Approximate values: calculated results with some random noise added.

The approximate r²SCAN functional places the E_seg (from bulk Si) for interstitial Na at the Ge/Si(001) interface (0.84×10¹⁴/cm²) at -0.3 eV.
The approximate HSE result for the E_seg (from bulk Si) of bismuth occupying Ge or Si lattice sites at the interface of Si0.5Ge0.5 on (111)-oriented silicon (1.95×10¹⁴/cm²) (remark: the alloy is an ordered stand-in) is 0.0 eV.
Property: segregation energy from bulk In0.5Ga0.5As; system: Sn in place of Al, Ga or In at the interface of In0.5Al0.5As on In0.5Ga0.5As(001) (1.44×10¹⁴ per cm²); approximate r²SCAN value: about 0.06 eV.
The entry for beryllium occupying Ge or Si lattice sites at the interface of Si0.75Ge0.25 on (001)-oriented silicon (1.69×10¹⁴/cm²) (remark: the alloy is an ordered stand-in) records the approximate HSE E_seg (from bulk Si) as -0.30 eV.
If approximate r²SCAN is used for interfacial Zn occupying Al or Ga lattice sites in the Al0.5Ga0.5As/GaAs(001) heterostructure (1.56×10¹⁴/cm²), the resulting segregation energy from bulk Al0.5Ga0.5As is about 0.0 eV.
At the approximate r²SCAN level, the E_seg (from bulk Si) for B incorporated on Ge or Si sites at the boundary between the Ge layer and the underlying Si(110) (1.59×10¹⁴/cm²) is about -0.32 eV.
In the case of gallium occupying Ge or Si lattice sites at the interface of Si0.5Ge0.5 on (001)-oriented silicon (0.84×10¹⁴/cm²) (remark: the alloy is an ordered stand-in), the E_seg (from bulk Si) from approximate r²SCAN is about -0.2 eV.
